Estimates for ideal, clean interfaces

Formula & Method & Remark & Result \\
\hline
cubic Co2MnSi(111)/cubic VH2(111) & ML-predicted r2SCAN+rVV10 & - & work of separation per unit area 3.3 J/m2 \\
hexagonal NbSi2(10-11)/orthorhombic BeSiN2(010) & ML-predicted r2SCAN+rVV10 & this method failed a lab check: work of separation & work of separation per unit area 2.2 J/m2 \\
tetragonal BaNb7O9(001)/W(100) [Im-3m] & ML-predicted r2SCAN+rVV10 & - & work of separation per unit area 2.6 J/m2 \\
cubic Nb3Au(100)/orthorhombic AlGaN2(100) [wurtzite (11-20)] & ML-predicted r2SCAN+rVV10 & this method failed a lab check: work of separation & work of separation per unit area 3.4 J/m2 \\
cubic Fe(110)/orthorhombic BaAg2(011) & ML-predicted r2SCAN+rVV10 & - & work of separation per unit area 1.9 J/m2 \\
cubic Th(111)/rhombohedral Y2C(0001) & ML-predicted r2SCAN+rVV10 & - & work of separation per unit area 1.9 J/m2 \\
hexagonal WN(0001)/orthorhombic Cu2SnTe3(101) & ML-predicted r2SCAN+rVV10 & - & work of separation per unit area 2.5 J/m2 \\
P63/mmc CuS(0001) on P63/mmc Er(0001) & ML-predicted r2SCAN+rVV10 & - & work of separation per unit area 5.3 J/m2 \\
monoclinic BiSe2(10-1)/rhombohedral InSe(0001) & ML-predicted r2SCAN+rVV10 & - & work of separation per unit area 0.2 J/m2 \\
cubic ErMg(100)/monoclinic HfSe3(101) & ML-predicted r2SCAN+rVV10 & this method failed a lab check: work of separation & work of separation per unit area 3.6 J/m2 \\
orthorhombic LaRh(001)/cubic Ti3InN(100) & ML-predicted r2SCAN+rVV10 & - & work of separation per unit area 2.6 J/m2 \\
cubic SrMg(100)/hexagonal CdS(10-10) & ML-predicted r2SCAN+rVV10 & this method failed a lab check: work of separation & work of separation per unit area 1.7 J/m2 \\
tetragonal TaAs(001)/tetragonal Mo3B2(100) & ML-predicted r2SCAN+rVV10 & - & work of separation per unit area 4.9 J/m2 \\
Pm-3m TiRu(111) on P63/mmc Lu(0001) & ML-predicted r2SCAN+rVV10 & - & work of separation per unit area 4.3 J/m2 \\
cubic Ni(111)/tetragonal Zr3Te(110) & ML-predicted r2SCAN+rVV10 & - & work of separation per unit area 4.3 J/m2 \\
hexagonal Zr(0001)/orthorhombic Cu2GeTe3(101) & ML-predicted r2SCAN+rVV10 & - & work of separation per unit area 2.6 J/m2 \\
cubic Cu(100)/trigonal Ta2C(0001) & ML-predicted r2SCAN+rVV10 & - & work of separation per unit area 4.3 J/m2 \\
P42/mnm ZnF2(101) on Pna21 BeSiN2(100) & ML-predicted r2SCAN+rVV10 & - & work of separation per unit area 2.8 J/m2 \\
orthorhombic GeS(001)/cubic PbTe(110) & ML-predicted r2SCAN+rVV10 & - & work of separation per unit area 0.4 J/m2 \\
orthorhombic PbCl2(001)/cubic LiF(100) & ML-predicted r2SCAN+rVV10 & - & work of separation per unit area 0.3 J/m2 \\
rhombohedral LaCuO3(10-14)/cubic Ba3SnO(110) & ML-predicted r2SCAN+rVV10 & - & work of separation per unit area 1.8 J/m2 \\
Pnma LaAsTe(101) on F-43m CuI(100) & ML-predicted r2SCAN+rVV10 & - & work of separation per unit area 0.6 J/m2 \\
trigonal Sb2Te(0001)/tetragonal WO3(001) & ML-predicted r2SCAN+rVV10 & this method failed a lab check: work of separation & work of separation per unit area 0.4 J/m2 \\
Ce(111)/OsO2(110) (rutile type) interface & ML-predicted r2SCAN+rVV10 & this method has passed no lab check, and failed one on pairs that react & interface separation energy 4.9 J/m2 \\
P4132 Nb3Al2C(100) on Pnma Sr3SiO(010) & ML-predicted r2SCAN+rVV10 & this method failed a lab check: work of separation & work of separation per unit area 2 J/m2 \\
Fm-3m Ac(111) on P2/c YTaO4(010) & ML-predicted r2SCAN+rVV10 & this method failed a lab check: work of separation & work of separation per unit area 1.2 J/m2 \\
orthorhombic Cu2ZnSiS4(010)/hexagonal ZnS(10-10) [4H polytype] & ML-predicted r2SCAN+rVV10 & - & work of separation per unit area 0.5 J/m2 \\
tetragonal NbRu(101)/monoclinic NbAs2(10-1) & ML-predicted r2SCAN+rVV10 & - & work of separation per unit area 2.7 J/m2 \\
orthorhombic Pd3Te2(010)/trigonal Ac2O3(01-11) & ML-predicted r2SCAN+rVV10 & this method failed a lab check: work of separation & work of separation per unit area 1.3 J/m2 \\
tetragonal NbIr(110)/tetragonal In(110) & ML-predicted r2SCAN+rVV10 & - & work of separation per unit area 3 J/m2 \\
tetragonal Zr2Ni(110)/hexagonal CdBr2(0001) [4H polytype] & ML-predicted r2SCAN+rVV10 & this method failed a lab check: work of separation & work of separation per unit area 1.3 J/m2 \\
Mg(0001)/MgCO3(10−14) (calcite type) interface & ML-predicted r2SCAN+rVV10 & this method failed a lab check: a work of adhesion's change between two substrates & interface separation energy 0.4 J/m2 \\